Estimated by a model fitted to DFT

Task: estimate the ML-HSE06 result for As at an O site next to F on the O site in monoclinic HfO2.
Answer: binding energy in the neutral charge state 3.71 eV